Surrogate-model predictions for real and hypothetical materials (not first-principles results)

formula & space group & functional & remark & highest optical phonon frequency at Γ [cm^-1] \\
\hline
NdCo₃Se₃ & #44 & ML-r2SCAN meta-GGA & without LO-TO splitting & 274 \\
Pb₆In₁₀S₂₁ & #5 & ML-r2SCAN meta-GGA & without LO-TO splitting & 330 \\
Bi₂NaMn(BN)₆ & #14 & ML-r2SCAN meta-GGA & without LO-TO splitting & 1569 \\
RbSrBe₂(BO₃)₂F & #2 & ML-r2SCAN meta-GGA & without LO-TO splitting & 1369 \\
FeCo₂Si₃O₉ & #8 & ML-r2SCAN+U & without LO-TO splitting & 1094 \\
K₂Al(SO₄)F₃ & #60 & ML-r2SCAN meta-GGA & without LO-TO splitting & 1224 \\
Ca₂La₃As₃O₁₄ & #166 & ML-r2SCAN meta-GGA & without LO-TO splitting & 812 \\
BiMgAsS₄ & #126 & ML-r2SCAN meta-GGA & without LO-TO splitting & 381 \\
PH₂₁C₉O₄ & #1 & ML-r2SCAN meta-GGA & without LO-TO splitting & 3208 \\
ScAlTiO₅ & #38 & ML-r2SCAN meta-GGA & without LO-TO splitting & 820 \\
SnGeSiS₆ & #19 & ML-r2SCAN+rVV10 & without LO-TO splitting & 555 \\
Rb3Ac(BO3)2 & P-3m1 & ML-r2SCAN meta-GGA & without LO-TO splitting & 1278 \\
CuCd₂LaS₄ & #8 & ML-r2SCAN meta-GGA & without LO-TO splitting & 319 \\
BeZn₅Cd₂S₈ & #62 & ML-r2SCAN meta-GGA & without LO-TO splitting & 520 \\
NdAgCl4 & P-1 & ML-r2SCAN+rVV10 & without LO-TO splitting & 261 \\
SrNb4ZnMoPt & P4/mmm & ML-r2SCAN meta-GGA & without LO-TO splitting & 274 \\
HfCu₅ & #216 & ML-r2SCAN meta-GGA & without LO-TO splitting & 337 \\
KHgP₃O₉ & #19 & ML-r2SCAN+rVV10 & without LO-TO splitting & 1317 \\
Ag₅Sn₂Ge₃Cl₆F₉ & #2 & ML-r2SCAN meta-GGA & without LO-TO splitting & 521 \\
NdAgS₂ & #113 & ML-r2SCAN+rVV10 & without LO-TO splitting & 308 \\
K₉Hf₆Sc₃InCu₃O₂₄ & #194 & ML-r2SCAN meta-GGA & without LO-TO splitting & 806 \\
Sr3CaSn2 & Ibam & ML-r2SCAN meta-GGA & without LO-TO splitting & 186 \\
Tb₆Mn₃Zn₃Co₂SiO₂₂ & #82 & ML-r2SCAN+U & without LO-TO splitting & 803 \\
Zr₄Ta₄Rh₂NO & #99 & ML-r2SCAN meta-GGA & without LO-TO splitting & 530 \\